According to ML-r2SCAN+U, a neutral O vacancy in Sc2(HPO3)3 (P63/m) (O-rich) has a formation energy of 4.44 eV.
At the ML-r2SCAN+rVV10 level, Se$_{0.73}$Au$_{0.27}$ glass (remark: a learned potential made the glass) shows a Young's modulus of 21.2 GPa.
According to ML-r2SCAN meta-GGA, Sc$_{3}$Cu$_{4}$Ge$_{4}$ (Immm) has a resistivity at 300 K of 19.7 μΩ cm.
At the ML-r2SCAN+rVV10 with HSE06 band edges level, the tetragonal BaSrTi$_{2}$O$_{6}$(110) [perovskite (100)]/cubic ZnTe(110) heterojunction, lattice match 2 shows a valence offset (film less substrate) of -2.39 eV.
According to ML-r2SCAN with HSE06's shift, Ti$_{0.73}$Ta$_{0.22}$Ba$_{0.05}$O$_{2.06}$ glass (remark: a learned potential made the glass; this method failed a lab check) has a predicted Tauc gap of 4.12 eV.
According to ML-r2SCAN meta-GGA, S$_{2}$SbO$_{6}$ (C2/c) has a formation energy of -1.15 eV/atom.
According to ML-r2SCAN meta-GGA, Cd$_{2}$Ga$_{2}$Bi$_{2}$SeS (Pm) has a resistivity at 300 K of 60 μΩ cm.
According to ML-HSE06 hybrid DFT, the O vacancy (V$_{\mathrm{O}}$) in Gd$_{2}$MoO$_{5}$ (P2$_{1}$/c) (remark: further charges may be stable) has a transition level above valence band (+1/0) of 1.39 eV.
According to ML-r2SCAN+rVV10 on a learned potential's paths, Ni diffusing interstitially in Ni$_{2}$SbTe$_{2}$ (P6$_{3}$/mmc) (path: the easiest) has a migration barrier of 1.17 eV.
According to ML-r2SCAN meta-GGA, a CsSrLiTh$_{3}$N$_{5}$(113) slab (P4/mmm) has an adsorption energy of H by r2SCAN of -0.77 eV.
At the ML-r2SCAN meta-GGA level, TaTiN$_{3}$ (R3c) shows a static dielectric constant of 95.
According to ML-r2SCAN meta-GGA, PdTiAs (P4/nmm) has a plasma frequency of 2.67 eV.